formula  space group  case  functional  remark  result
magnesium beryllium bromide MgBe$_2$Br$_6$  P-31m  (10-10)-oriented surface  ML-r2SCAN+rVV10  -  VBM depth below vacuum 7.49 eV
interface between LaPd$_5$ and 6H-SiC(000-1)  -  -  ML-r2SCAN with HSE06 band edges  this method failed a lab check  n-type Schottky barrier height 1.09 eV